# Machine-learning estimates for possibly hypothetical materials (not first-principles results)

## Ca$_{11}$Ga$_{2}$Sb$_{3}$P$_{7}$ (Pbam), at 300 kelvin
ML-r2SCAN+rVV10 results
isotopically pure lattice thermal conductivity: 2.1 W/(m·K)

## LuBi3P2O9 (Pnnm)
ML-HSE06 results
ε$_{∞}$: 4.2

## PtP$_{2}$(110) covered by Pt(111)
ML-r2SCAN+rVV10 results
remark: this method failed a lab check
ideal work of separation: 3.5 J/m^2

## YMg$_{4}$Ir (Pmma)
ML-r2SCAN results
formation enthalpy: -0.3 eV atom⁻¹

## Si0.15625Ge0.71875Sn0.125/Si0.71875Ge0.28125 on GaAs(110)
ML-HSE06+SOC results
remark: this method failed a lab check
valence band offset of Si$_{0.15625}$Ge$_{0.71875}$Sn$_{0.125}$ with respect to Si$_{0.71875}$Ge$_{0.28125}$: 0.6 eV

## Cu$_{2}$BeSnS$_{4}$ (I-42m), (1 0 2)-oriented surface, from the bulk band edges
ML-HSE06 results
ionization energy: 5.9 eV

## BaLaCrGeO6 (Pmma)
ML-r2SCAN+U results
m$_{e}$*: 0.7 m₀

## Mg3WN4 (Pmn21), S on N's site, in the growth that favours it most
ML-r2SCAN with HSE06 band edges results
remark: further charges may be stable
formation energy for E$_{F}$ in the middle of the band gap: 2.1 eV

## Cs2ZrCl4F2 (C2/m)
ML-r2SCAN+U+rVV10 results
predicted bandgap energy: 4.3 eV

## ThNbSi$_{2}$ (Pnma), (1 0 1)-oriented surface
ML-r2SCAN+rVV10 results
WF: 3.4 eV

## interface of In$_{0.0625}$Al$_{0.75}$Ga$_{0.1875}$N with AlGaN (43.75% Al), strained to ZnO (10−10)
ML-HSE06+SOC results
remark: this method failed a lab check
valence band offset of In$_{0.0625}$Al$_{0.75}$Ga$_{0.1875}$N with respect to Al$_{0.4375}$Ga$_{0.5625}$N: -0.2 eV

## BaLaAgSe$_{2}$O (Cmcm), (1 0 1)-oriented surface, from the bulk band edges
ML-r2SCAN+rVV10 results
ionization energy: 4.8 eV